# A fitted model's guesses for materials that may not exist (not first-principles results)

[ML-r2SCAN meta-GGA] Pd8As2Se (P4/mmm) (remark: probably metallic, and in good metals electrons carry most of the heat): κ_ph,min = 0.688 W/m-K
[ML-r2SCAN+rVV10] Cu₃Au(111)/La-ended La₂SiO₅(010) interface: separation between the metal and substrate slabs = 2.11 angstrom